F-43m GaAs(110) on P-62m Pd2Si(0001) by ML-r2SCAN+rVV10 (remark: this method failed a lab check) → work of separation 1.58 J m⁻²
La2CoO4 (space group I4/mmm) by ML-r2SCAN+U → electron effective mass 0.62 m0
zircon-type YVO4, (100) slab, from the bulk band edges by ML-HSE06 hybrid DFT → ionization potential (IP) 8.74 eV
Al0.72Y0.2Si0.08O1.54 glass by ML-r2SCAN with HSE06's shift (remark: a learned potential made the glass; this method failed a lab check) → predicted Tauc gap 5.93 eV
BaSr3GeTe5 (space group P1) by ML-TASK → predicted band gap 2.65 eV
Hf0.41Se0.34Ge0.25 glass by ML-r2SCAN+rVV10 (remark: a learned potential made the glass) → formation energy E_f -0.89 eV/atom
Ba3SrAu3 (space group R3c, no. 161) by ML-r2SCAN+rVV10 → modulus of rigidity 10.2 GPa
CaMg15Te8S8 (space group C2, no. 5) by ML-HSEsol → enthalpy of formation -1.29 eV/atom
tetragonal Cu2ZnGeS4(110)/cubic Na2Se(111), coincidence cell 2 by ML-r2SCAN+rVV10 (remark: this method failed a lab check) → work of separation 0.40 J m⁻²
La4Pd3 (space group I4/mmm, no. 139) by ML-r2SCAN meta-GGA → ωp 3.53 eV
Zn3Mn3O8 (space group Pm, no. 6) by ML-r2SCAN+U → enthalpy of formation -1.85 eV/atom
MgPt on top of amorphous Al2O3 by ML-r2SCAN meta-GGA (remark: a learned potential made the glass; this method failed a lab check) → metal gate effective work function 3.81 eV
amorphous Hf63Ti19Cu18 oxide by ML-r2SCAN+rVV10 (remark: a learned potential made the glass) → mass density (ρ) 8.10 g/cm^3
Rb2NbF7 (space group C2/c, no. 15) by ML-r2SCAN meta-GGA → electron effective mass 34 m0
Se0.68As0.26Te0.06 glass by an ML model of a learned potential → mass density (ρ) 4.33 g/cm^3
Tb2Nd4Th3As9 (space group P6/mmm) by ML-r2SCAN+rVV10 → modulus of rigidity 52 GPa
MgHgP2O7 (space group P-1, no. 2) by ML-DFT (PBEsol) → enthalpy of formation -2.08 eV/atom
orthorhombic AlGaN2(010) [wurtzite (10-10)]/orthorhombic perovskite YScO3(110) by ML-r2SCAN+rVV10 with HSE06 band edges → barrier height for holes going from the film to the substrate 1.07 eV
In0.125Ga0.875P/In0.25Al0.75As0.1875P0.8125 heterojunction on In0.125Ga0.875As(001) by ML-HSE06 + SOC (remark: this method failed a lab check) → barrier height for holes going from the first layer to the second layer 0.41 eV
Sc2W3O12 (space group P213, no. 198), neutral V(O), O-rich regime by ML-r2SCAN meta-GGA → formation enthalpy 5.37 eV
Ca4Sb2O (space group I4/mmm, no. 139) by ML-r2SCAN+rVV10 → mh 0.46 m0
SrLaNi6Pd9Au9 (space group P2/m) by ML-r2SCAN meta-GGA → ρ(300 K) 18.3 uOhm cm
Sc0.46Y0.43Si0.11O1.56 glass by ML-r2SCAN meta-GGA (remark: a learned potential made the glass) → predicted band gap including tail states 4.16 eV
AgMgZnAlO4 (space group Pc, no. 7) by ML-r2SCAN meta-GGA (remark: without LO-TO splitting) → highest optical phonon frequency at Γ 748 1/cm
crystalline NbWC2 on top of amorphous ZrO2, interfacial oxygen 7 nm⁻² by ML-r2SCAN meta-GGA (remark: a learned potential made the glass; this method failed a lab check) → metal gate effective work function 4.29 eV
MgCd2Te2S (space group Pc, no. 7) by ML-r2SCAN+rVV10 → bulk modulus K 46.6 GPa
YSi3Os12 (space group P4/mmm, no. 123), (112) slab by ML-r2SCAN meta-GGA → work function φ 4.59 eV
Al3Sr on top of amorphous HfSiO4 by ML-r2SCAN meta-GGA (remark: a learned potential made the glass; this method failed a lab check) → metal gate effective work function 3.65 eV
SbO2 (space group Pa-3, no. 205), (100) slab by ML-RPBE → RPBE-calculated oxygen adsorption energy ΔE_O* 2.83 eV
amorphous La58Co42 oxide by ML-r2SCAN+rVV10 (remark: a learned potential made the glass) → mass density (ρ) 6.11 g/cm^3
Sr9Ag2Cd4O14 (space group C2/m, no. 12) by ML-r2SCAN meta-GGA → high-frequency dielectric constant ε∞ (r2SCAN) 4.22
cubic GeTe(111)/cubic TiN(100) by ML-r2SCAN+rVV10 (remark: this method failed a lab check) → work of separation 0.79 J m⁻²